Hf4CuAgPd2 (space group R-3m) by ML-DFT-r2SCAN => Young's modulus 87 GPa
MnCl2O6 (space group P31m) by ML-DFT-r2SCAN => Young's modulus 24.9 GPa